Machine-learning estimates, not calculations

When the arsenic-carbon pair (As<sub>O</sub>–C<sub>Zr</sub>) in ZrHfO<sub>4</sub> in Pc (compositionally ordered alloy) is calculated with ML-predicted HSE06 (remark: shallow levels aren't counted), the (−1/−3) CTL below the CBM is 0.93 eV.
When La on Mo's site next to W on Mo's site in 2H-MoS2 in P63/mmc is calculated with ML-HSE06, the binding energy E<sub>b</sub> (positive = bound) for E<sub>F</sub> at the CBM is -0.02 eV.
We ran surrogate HSE06 on interstitial N next to interstitial O in wurtzite GaN in P63mc (remark: shallow levels aren't counted) and found that its (+3/+2) CTL below the CBM is 2.91 eV.
We ran ML-HSE06 on the boron-phosphorus pair (B<sub>Ga</sub>–P<sub>Ga</sub>) in monoclinic Ga<sub>2</sub>O<sub>3</sub> (remark: shallow levels aren't counted) and found that its (+3/+2) CTL above the VBM is 0.09 eV.
We ran estimated HSE06 on the germanium-beryllium pair (Ge<sub>Si</sub>–Be<sub>i</sub>) in β-Si<sub>3</sub>N<sub>4</sub> in P6<sub>3</sub>/m and found that its binding energy E<sub>b</sub> (positive = bound) for Ge<sub>Si</sub> (q = 0) + Be<sub>i</sub> (q = 0) -> (Ge<sub>Si</sub>-Be<sub>i</sub>) (q = 0) is 1.53 eV.
We ran ML-HSE06 on the copper-zinc pair (Cu<sub>Ti</sub>–Zn<sub>Ti</sub>) in rutile TiO<sub>2</sub> and found that its binding energy E<sub>b</sub> (positive = bound) for Cu<sub>Ti</sub> (q = 0) + Zn<sub>Ti</sub> (q = 0) -> (Cu<sub>Ti</sub>-Zn<sub>Ti</sub>) (q = 0) is 0.6 eV.
We ran ML-HSE06 on the silver-boron pair (Ag<sub>Hf</sub>–B<sub>Hf</sub>) in monoclinic HfO<sub>2</sub> in P2<sub>1</sub>/c and found that its binding energy E<sub>b</sub> (positive = bound) for Ag<sub>Hf</sub> (q = -1) + B<sub>Hf</sub> (q = 0) -> (Ag<sub>Hf</sub>-B<sub>Hf</sub>) (q = -1) is 1.35 eV.
When Ge on W's site next to O on S's site in 2H-WS2 in P63/mmc is calculated with ML-predicted HSE06 (remark: shallow levels aren't counted), the (0/−1) CTL above the VBM is 0.24 eV.
We ran surrogate HSE06 on Li migration by the vacancy mechanism in Al2O3 in R-3c (corundum, on Al's site, paired with a vacancy of Al, charge -5) and found that its migration barrier is 2.16 eV.
When the beryllium-nitrogen pair (Be<sub>La</sub>–N<sub>O</sub>) in hexagonal La<sub>2</sub>O<sub>3</sub> in P-3m1 is calculated with estimated HSE06 (remark: shallow levels aren't counted), the (−1/−2) CTL above the VBM is 2.51 eV.
We ran ML-estimated HSE06 on the oxygen-oxygen pair (O<sub>As</sub>–O<sub>As</sub>) in zinc-blende GaAs (remark: shallow levels aren't counted) and found that its (+2/0) CTL above the VBM is 0.48 eV.
When bismuth hopping between interstitial positions in zinc-blende GaP in F-43m (charge state -1) is calculated with ML-estimated HSE06, the migration barrier is 1.12 eV.
We ran ML-HSE06 on Hf on Ca's site next to Mo on Ca's site in CaF2 in Fm-3m and found that its binding energy E<sub>b</sub> (positive = bound) for neutral pair from neutral constituents is 1.22 eV.
When the carbon-nitrogen pair (C<sub>i</sub>–N<sub>i</sub>) in cubic diamond (C) is calculated with ML-predicted HSE06, the binding energy E<sub>b</sub> (positive = bound) for C<sub>i</sub> (q = 0) + N<sub>i</sub> (q = 0) -> (C<sub>i</sub>-N<sub>i</sub>) (q = 0) is 4.86 eV.
We ran ML-HSE06 on the lanthanum-cobalt pair (La<sub>Zr</sub>–Co<sub>i</sub>) in monoclinic ZrO<sub>2</sub> in P2<sub>1</sub>/c (remark: shallow levels aren't counted) and found that its (+1/0) CTL above the VBM is 2.85 eV.
We ran surrogate HSE06 on the boron-gallium pair (B<sub>Sn</sub>–Ga<sub>Sn</sub>) in rutile SnO<sub>2</sub> and found that its binding energy E<sub>b</sub> (positive = bound) for B<sub>Sn</sub> (q = 0) + Ga<sub>Sn</sub> (q = -1) -> (B<sub>Sn</sub>-Ga<sub>Sn</sub>) (q = -1) is 0.41 eV.
When I on Si's site next to a vacancy of C in 4H-SiC in P63mc is calculated with surrogate HSE06 (remark: shallow levels aren't counted), the (+1/0) CTL above the VBM is 1.93 eV.
We ran ML-estimated HSE06 on the fluorine-tantalum pair (F<sub>O</sub>–Ta<sub>Ga</sub>) in ZnGaInO<sub>4</sub> in P2/m (compositionally ordered alloy) (remark: shallow levels aren't counted) and found that its (+3/+1) CTL above the VBM is 2.97 eV.
When the magnesium-titanium pair (Mg<sub>B</sub>–Ti<sub>B</sub>) in h-BN is calculated with ML-estimated HSE06 (remark: shallow levels aren't counted), the (0/−1) CTL above the VBM is 3.94 eV.
When fluorine hopping between interstitial positions in cuprite Cu<sub>2</sub>O in Pn-3m (charge state +1) is calculated with ML-estimated r2SCAN, the migration barrier is 0.96 eV.
When the tungsten-chlorine pair (W<sub>In</sub>–Cl<sub>i</sub>) in zinc-blende InP in F-43m is calculated with ML-HSE06, the binding energy E<sub>b</sub> (positive = bound) for W<sub>In</sub> (q = +1) + Cl<sub>i</sub> (q = -1) -> (W<sub>In</sub>-Cl<sub>i</sub>) (q = 0) is 1.03 eV.
When the fluorine-nitrogen pair (F<sub>i</sub>–N<sub>i</sub>) in zinc-blende SiGe (compositionally ordered alloy) is calculated with ML-HSE06 (remark: shallow levels aren't counted), the (0/−2) CTL above the VBM is 0.98 eV.
We ran surrogate HSE06 on interstitial Cu next to interstitial F in diamond cubic Si in Fd-3m and found that its binding energy E<sub>b</sub> (positive = bound) for Cu<sub>i</sub> (q = +1) + F<sub>i</sub> (q = -1) -> (Cu<sub>i</sub>-F<sub>i</sub>) (q = 0) is 0.86 eV.
When Ta on Al's site next to Zr on Al's site in zinc-blende AlAs in F-43m is calculated with ML-predicted HSE06, the binding energy E<sub>b</sub> (positive = bound) for neutral pair from neutral constituents is 0.41 eV.